Estimates for ideal, clean interfaces

{"compound": "Fm-3m ScB12 (111) on top of P-3m1 Nd2O2S (0001)", "method": "ML-r2SCAN+rVV10", "remark": "this method failed a lab check: work of separation", "work of separation [J/m^2]": 1.7}
{"compound": "Pm-3m FeNi3 (100) on top of I4/mmm In (110)", "method": "ML-r2SCAN+rVV10", "work of separation [J/m^2]": 2.6}
{"compound": "Im-3m Ta (110) on top of I4/mmm Cs2HgO2 (110)", "method": "ML-r2SCAN+rVV10", "remark": "this method failed a lab check: work of separation", "work of separation [J/m^2]": 2.6}
{"compound": "P213 RhSi(110) on Cmcm AgCuS(010)", "method": "ML-r2SCAN+rVV10", "remark": "this method failed a lab check: work of separation", "work of separation [J/m^2]": 1.6}
{"compound": "P4/nmm SnO (001) on top of Fm-3m NaBr (100)", "method": "ML-r2SCAN+rVV10", "work of separation [J/m^2]": 0.2}
{"compound": "I4/mcm CuAl2(110) on P42/mnm SnO2(101)", "method": "ML-r2SCAN+rVV10", "remark": "this method failed a lab check: work of separation", "work of separation [J/m^2]": 3.6}
{"compound": "Fm-3m Co2MnSi (110) on top of Cmmm Nb5B6 (010)", "method": "ML-r2SCAN+rVV10", "work of separation [J/m^2]": 4.4}
{"compound": "P6_3/mmc Os (10-11) on top of I4_1/amd ScPO4 (110)", "method": "ML-r2SCAN+rVV10", "remark": "this method failed a lab check: work of separation", "work of separation [J/m^2]": 1.1}